Calculated results with some random noise added

At the approximate HSE06 level, Sn at a site normally held by Hf with the N_O substitutional defect as its nearest neighbour in monoclinic HfO2 shows a binding energy (positive if they attract) (Fermi level at mid-gap) of 0.21 eV. According to approximate HSE06, the C_O-Sc_Zr pair in monoclinic ZrO2 [P21/c] has a binding energy, neutral complex from neutral partners of 2.62 eV. At the approximate HSE06 level, the 1NN complex of Mn substituting for Ga with interstitial Be in hexagonal GaN shows a charge-conserving binding energy for Mn_Ga(0) + Be_i(+2) → Mn_Ga–Be_i(+2) of 0.26 eV. According to approximate HSE06, one N atom in place of a host O atom paired with a single Y atom replacing Ge at nearest-neighbour distance in quartz-type GeO2 (remark: N_O–Y_Ge can rearrange into a lower defect; the host may rearrange around N_O–Y_Ge(+1); Y_Ge can rearrange into a lower defect) has a binding energy (positive if they attract) (N_O(+1) + Y_Ge(0) → N_O–Y_Ge(+1)) of 2.85 eV. According to approximate HSE06, a vacant Si site directly beside a single B atom replacing Si in 3C-SiC [F-43m] (remark: B_Si–v_Si(0) can rearrange into a lower defect; B_Si–v_Si can rearrange into a lower defect; v_Si can rearrange into a lower defect) has a binding energy associated with B_Si(0) + v_Si(0) → B_Si–v_Si(0) of 1.26 eV. At the approximate HSE06 level, Mg on Ga's site next to Mg on Ga's site in β-Ga2O3 shows a defect-pair binding energy for Mg_Ga(0) + Mg_Ga(0) → Mg_Ga–Mg_Ga(0) of 0.11 eV. According to approximate HSE06, the Zn-on-Al substitution and the Zn-on-Al substitution on neighbouring sites in wurtzite AlN [P63mc] has an energy released by the reaction Zn_Al(-1) + Zn_Al(-1) → Zn_Al–Zn_Al(-2) of -1.05 eV. According to approximate HSE06, the nearest-neighbour configuration of C substituting for O and Mg occupying one Hf site in Hf0.5Zr0.5O2 in hafnia's polar orthorhombic form, with Hf and Zr in alternate (001) planes has an energy lowering upon pairing, C_O(-2) + Mg_Hf(-2) → C_O–Mg_Hf(-4) of -1.47 eV. At the approximate HSE06 level, the Al monovacancy and substitutional Cl on the O site side by side in sapphire (Al2O3) (remark: Cl_O–v_Al can rearrange into a lower defect; v_Al can rearrange into a lower defect) shows a binding energy (positive if they attract) (between neutral defects) of 10.23 eV. According to approximate HSE06, substitutional carbon on the silicon sublattice beside a C_N substitution in β-Si3N4 has a charge-neutral pair binding energy of 1.22 eV. At the approximate HSE06 level, the Al_Sn-V_O complex in rutile SnO2 [P42/mnm] shows a fixed-charge binding energy (q = +1) of 1.36 eV.